Rough figures, taken from calculations and perturbed at random

| Crystal | Symmetry | Case | Theory | Remark | Result |
|---|---|---|---|---|---|
| 4H-SiC | P63mc | single Ge atom replacing Si next to the Si vacancy | approximate HSE06 | Ge_Si–v_Si(0) can rearrange into a lower defect; Ge_Si–v_Si can rearrange into a lower defect; v_Si can rearrange into a lower defect | binding energy (positive if they attract) (between neutral defects) -0.31 eV |
| alpha-quartz SiO2 | P3221 | 1NN complex of the Ge-on-Si substitution with the O monovacancy | approximate HSE06 | - | binding energy (positive if they attract) (Ge_Si(0) + v_O(0) → Ge_Si–v_O(0)) 1.55 eV |
| GeO2 | P42/mnm | Sn interstitial carrying total charge +2, rutile | approximate r2SCAN | r2SCAN's barrier changed by -0.31 eV from the smaller supercell to the larger, so it may not be converged in the cell's size; In r2SCAN, at the highest saddle, a mostly filled level lies 0.25 eV above the host's conduction edge, so with that method's gap the defect may not hold this charge there | diffusion barrier (within the (0 0 1) plane) 3.28 eV |
| MgO | Fm-3m | oxygen vacancy paired with the oxygen vacancy | approximate HSE06 | - | binding energy evaluated at mid-gap -0.12 eV |
| bixbyite In2O3 | - | complex of Al replacing an In atom and a Mo atom occupying an In site | approximate HSE06 | - | +3/+2 ionization level above the VBM 2.06 eV |
| TiO2 | - | O-site S with an adjacent O vacancy [+2], anatase | approximate HSE06 | - | migration energy (in all three dimensions) 1.9 eV |
| Y2O3 | Ia-3 | Cl_O bound to a nearest-neighbour O vacancy, q = +1, bixbyite | approximate HSE06 | At the highest saddle the closed shell isn't the lowest electronic state; If the spin changes on the way, to 2 unpaired electrons, the barrier in r2SCAN could be as low as 2.29 eV | rate-limiting migration barrier (in all three dimensions) 2.14 eV |
| monoclinic HfO2 | P21/c | Sn on Hf's site next to Y on Hf's site | approximate HSE06 | the host may rearrange around Y_Hf(+1) | binding energy for E_F pinned at the host's own trapped hole's level -0.03 eV |
| monoclinic ZrO2 | P21/c | complex of chlorine replacing an oxygen atom and a Nb_Zr substitution | approximate HSE06 | - | complex binding energy, Cl_O(-1) + Nb_Zr(-1) → Cl_O–Nb_Zr(-2) 0.2 eV |
| BAs | F-43m | chlorine migration by the interstitial mechanism, zinc-blende, charge -1 | approximate r2SCAN | - | diffusion barrier (in all three dimensions) 1.61 eV |
| wurtzite AlN | P63mc | Mg_Al-S_N complex | approximate HSE06 | at or just beyond a band edge in HSE06 | transition level above valence band (0/-1) 5.36 eV |
| bixbyite Sc2O3 | - | vacancy of O next to a vacancy of O | approximate HSE06 | - | neutral binding energy 0.14 eV |
| Al2O3 | - | Pd on interstitial sites in charge state 0, θ-phase | approximate HSE06 | - | rate-limiting migration barrier (along [0 1 0]) 0.67 eV |
| C | Fd-3m | S at a C site beside O substituting for C | approximate HSE06 | O_C–S_C(0) has rearranged away from the named sites | position of the +1/0 level above the VBM 1.64 eV |
| beta-Ga2O3 | C2/m | Ca on the Ga sublattice in the first coordination shell of N occupying one O site | approximate HSE06 | - | energy of the -1/-2 transition above the valence band top 2.62 eV |
| zinc-blende ZnTe | - | Al atom at an interstitial site with charge +1 | approximate r2SCAN | - | migration barrier (in all three dimensions) 1.43 eV |